Estimates, from a fitted model

Columns: ML-estimated bulk modulus B [GPa]; ML-estimated Debye temperature Θ_D [K]; ML-estimated melting point [K]; ML-estimated volume per atom [Å³]
Mo3 Nd2 O12 63 320 1417 15.25
Ni1 O6 Si2 Sr1 108 550 1807 11.69
ordered Rb0.5Li0.5Ge (Pnma) 17.9 190 785 28.5
Li1 O6 Si2 Ti1 118 660 1666 10.56
Li0.99P0.01C6 124 660 1578 8.62
Li4 Mn3 Si1 48.9 430 1169 14.53
Ca2.93Ge1.07 34.7 300 1366 30.6
Al1 C2 Nb3 211 590 2463 13.29
In1 Si1 Zr2 107 350 1852 20.2
As2 Ca1 45.9 290 1290 22.9
Ta0.08Lu0.92RbSe2 41.5 210 1705 28.9
Mg0.3Ni0.7O 181 660 2252 9.19
Cs2 Hf1 O6 S1 (R-3) 44.5 270 1419 17.76
LaMn0.78Ga0.22O3 151 430 1951 12.16
Ge2CS 39.4 290 937 18.19
Ag2In2Ge0.5Sn0.5S6 38.5 210 1079 23.4
Cr1 Se1 Zr1 110 360 1944 17.41
Li1 Zn6 68 370 812 15.08
Bi6 O15 Se2 68 240 1146 15.25
Bi12 Fe4 La1 66 170 863 25.7
Hg1 N2 25.9 150 623 20.1
Bi2 La1 Li1 46.6 180 1286 28.1
C1 Cd1 Ti1 Zr1 122 400 1838 16.27
HfGe0.0282Si0.9118 156 410 2528 17.02
B2C0.0089N0.8811 162 1200 2008 8.21
ordered Sn0.7Si0.3 (Im-3m) 60 240 621 25.8
Sr0.5La0.5FeAs2 71 280 1567 21.3
C1 Cr2 Mn1 201 600 1714 9.97
Y2BaMgO5 124 460 2178 13.98
Nd2 O10 Rb2 Ti3 108 440 1771 13.55
Ba1 W2 70 170 1780 24.4
Mn1 Ni1 O6 Si2 123 590 1540 10.62